Rough figures, taken from calculations and perturbed at random.

The approximate hybrid DFT (HSE06) value of the transition level ε(2-/3-) measured from the VBM for a Zr–vacancy defect pair (Zr_La–V_O) in hexagonal La2O3 (P-3m1, no. 164) is 4.57 eV.
This section concerns the Ga0.8125Al0.1875Sb/AlSb interface, pseudomorphic on GaSb(001), whose valence band lineup (Al0.1875Ga0.8125Sb measured from AlSb) in approximate HSE06 + SOC is 0.35 eV.
When the S-doped Ru (11-22) grain boundary (dopant at interstitial position 1, small-volume Ru site vacant) is treated with approximate DFT (r2SCAN), the segregation energy per defect is -1.21 eV.
We report the approximate DFT (r2SCAN) pairing energy for Al_Hf⁻ + Y_Hf⁻ -> (Al_Hf-Y_Hf)²⁻ (> 0 is attractive) for an Al–Y defect pair (Al_Hf–Y_Hf) in monoclinic HfO2 as -0.3 eV.
What does approximate r2SCAN+rVV10 with HSE06 band edges give for the p-type Schottky barrier height of a CuAu(001) (P4/mmm) contact on Ba3TiS5(001) (I4/mcm) (remark: this method failed a lab check: a barrier's change between two metals on one substrate)? 1.8 eV.
The lowest calculated energy vs. the NN pair (charge 0, separation 4.54 Å) for C on N's site next to Sn on Ga's site in wurtzite GaN (P63mc), according to approximate DFT (r2SCAN), is 0.45 eV.
At the approximate r2SCAN+rVV10 level, the energy per unit area to separate the interface into unrelaxed slabs for Sc(0001)/single-layer MoSSe (Se side down) is about 2.38 J m⁻².
The value we adopt for the approximate hybrid DFT (HSE06) ΔEm for 3D migration of Mn_i diffusion in 3C-CSi (1+ charge state) (remark: At the highest saddle the closed shell isn't the lowest electronic state; If the spin changes on the way, to 4 unpaired electrons, the barrier in r2SCAN could be as low as 2.45 eV; If the spin changes on the way, to 4 unpaired electrons, the barrier in HSE06 could be as low as 2.24 eV; If the spin changes on the way, to 2 unpaired electrons, the barrier in r2SCAN in the smaller cell could be as low as 3.25 eV) is 3.8 eV.
